{"formula": "largely disordered Tc3Pb on amorphous HfSiO4 with 4.5 O/nm² between them", "xc": "ML-r2SCAN meta-GGA", "remark": "a learned potential made the glass; this method failed a lab check", "effective work function [eV]": 5.07}
{"formula": "ZrO2 with a crystalline Nb3YC4 overlayer, with 7 interfacial O atoms per nm²", "xc": "ML-r2SCAN meta-GGA", "remark": "a learned potential made the glass; this method failed a lab check", "effective work function [eV]": 3.70}
{"formula": "crystalline Mo3ZrN4 on amorphous HfO2", "xc": "ML-r2SCAN meta-GGA", "remark": "a learned potential made the glass; this method failed a lab check", "effective work function [eV]": 3.72}
{"formula": "ZrO2 with a crystalline Hf3Ta overlayer", "xc": "ML-r2SCAN meta-GGA", "remark": "a learned potential made the glass; this method failed a lab check", "effective work function [eV]": 3.58}
{"formula": "ZrO2 with a Mg3Sn overlayer", "xc": "ML-r2SCAN meta-GGA", "remark": "a learned potential made the glass; this method failed a lab check", "effective work function [eV]": 3.48}
{"formula": "crystalline NbTaC2 on amorphous HfO2", "xc": "ML-r2SCAN meta-GGA", "remark": "a learned potential made the glass; this method failed a lab check", "effective work function [eV]": 4.00}
{"formula": "HfSiO4 with a Tl3Pt overlayer", "xc": "ML-r2SCAN meta-GGA", "remark": "a learned potential made the glass; this method failed a lab check", "effective work function [eV]": 4.06}
{"formula": "HfO2 with a W3Sr overlayer", "xc": "ML-r2SCAN meta-GGA", "remark": "a learned potential made the glass; this method failed a lab check", "effective work function [eV]": 3.26}
{"formula": "SrCu on amorphous SiO2", "xc": "ML-r2SCAN meta-GGA", "remark": "a learned potential made the glass; this method failed a lab check", "effective work function [eV]": 2.93}
{"formula": "HfSiO4 with a crystalline Ta3NbC4 overlayer", "xc": "ML-r2SCAN meta-GGA", "remark": "a learned potential made the glass; this method failed a lab check", "effective work function [eV]": 4.32}
{"formula": "HfO2 with a largely disordered ZnZr overlayer, with 4.5 interfacial O atoms per nm²", "xc": "ML-r2SCAN meta-GGA", "remark": "a learned potential made the glass; this method failed a lab check", "effective work function [eV]": 3.72}
{"formula": "Mo3Cd on amorphous SiO2", "xc": "ML-r2SCAN meta-GGA", "remark": "a learned potential made the glass; this method failed a lab check", "effective work function [eV]": 3.89}
{"formula": "crystalline RuW on amorphous ZrO2", "xc": "ML-r2SCAN meta-GGA", "remark": "a learned potential made the glass; this method failed a lab check", "effective work function [eV]": 4.14}
{"formula": "SiO2 with a RuMo overlayer", "xc": "ML-r2SCAN meta-GGA", "remark": "a learned potential made the glass; this method failed a lab check", "effective work function [eV]": 4.12}
{"formula": "Al2O3 with a crystalline In3ZrN4 overlayer, with 4.5 interfacial O atoms per nm²", "xc": "ML-r2SCAN meta-GGA", "remark": "a learned potential made the glass; this method failed a lab check", "effective work function [eV]": 4.72}
{"formula": "HfO2 with a Co3Mn overlayer", "xc": "ML-r2SCAN meta-GGA", "remark": "a learned potential made the glass; this method failed a lab check", "effective work function [eV]": 4.22}
{"formula": "Al2O3 with a crystalline WTlN2 overlayer", "xc": "ML-r2SCAN meta-GGA", "remark": "a learned potential made the glass; this method failed a lab check", "effective work function [eV]": 4.25}
{"formula": "SiO2 with a FeLu overlayer", "xc": "ML-r2SCAN meta-GGA", "remark": "a learned potential made the glass; this method failed a lab check", "effective work function [eV]": 3.35}
{"formula": "ZrO2 with a crystalline Cr3Ir overlayer", "xc": "ML-r2SCAN meta-GGA", "remark": "a learned potential made the glass; this method failed a lab check", "effective work function [eV]": 4.22}
{"formula": "crystalline RhN on amorphous HfO2 with 7 O/nm² between them", "xc": "ML-r2SCAN meta-GGA", "remark": "a learned potential made the glass; this method failed a lab check", "effective work function [eV]": 5.56}
{"formula": "NbN on amorphous Al2O3", "xc": "ML-r2SCAN meta-GGA", "remark": "a learned potential made the glass; this method failed a lab check", "effective work function [eV]": 3.68}
{"formula": "Al2O3 with a largely disordered Tl overlayer", "xc": "ML-r2SCAN meta-GGA", "remark": "a learned potential made the glass; this method failed a lab check", "effective work function [eV]": 3.75}
{"formula": "ZrO2 with a crystalline TaWN2 overlayer, with 4.5 interfacial O atoms per nm²", "xc": "ML-r2SCAN meta-GGA", "remark": "a learned potential made the glass; this method failed a lab check", "effective work function [eV]": 4.44}
{"formula": "crystalline HfWC2 on amorphous ZrO2", "xc": "ML-r2SCAN meta-GGA", "remark": "a learned potential made the glass; this method failed a lab check", "effective work function [eV]": 3.90}
{"formula": "Ga on amorphous Al2O3", "xc": "ML-r2SCAN meta-GGA", "remark": "a learned potential made the glass; this method failed a lab check", "effective work function [eV]": 3.97}
{"formula": "Al2O3 with a largely disordered RuNb overlayer, with 7 interfacial O atoms per nm²", "xc": "ML-r2SCAN meta-GGA", "remark": "a learned potential made the glass; this method failed a lab check", "effective work function [eV]": 4.67}
{"formula": "HfSiO4 with a Pt3Si overlayer", "xc": "ML-r2SCAN meta-GGA", "remark": "a learned potential made the glass; this method failed a lab check", "effective work function [eV]": 5.17}
{"formula": "RuFe on amorphous ZrO2", "xc": "ML-r2SCAN meta-GGA", "remark": "a learned potential made the glass; this method failed a lab check", "effective work function [eV]": 4.41}
{"formula": "Zn3V on amorphous Al2O3", "xc": "ML-r2SCAN meta-GGA", "remark": "a learned potential made the glass; this method failed a lab check", "effective work function [eV]": 3.88}
{"formula": "ZrO2 with a Ni3Cu overlayer", "xc": "ML-r2SCAN meta-GGA", "remark": "a learned potential made the glass; this method failed a lab check", "effective work function [eV]": 4.30}
{"formula": "Al2O3 with a Lu3Ti overlayer, with 2 interfacial O atoms per nm²", "xc": "ML-r2SCAN meta-GGA", "remark": "a learned potential made the glass; this method failed a lab check", "effective work function [eV]": 3.34}
{"formula": "SiO2 with a NiAl overlayer", "xc": "ML-r2SCAN meta-GGA", "remark": "a learned potential made the glass; this method failed a lab check", "effective work function [eV]": 4.13}